Surrogate-model predictions

formula, method, remark, work of separation [J/m²]
Fm-3m Ir(111) on Fm-3m Cs2SnCl6(111), ML-r²SCAN+rVV10, this method failed a lab check: work of separation, 0.68